Crystal; Space group; Theory; Surface energy γ [J/m2]
(100) Cu₁₆SiP₇Ru₈ surface; Fm-3m, cubic; ML-r²SCAN; 1.41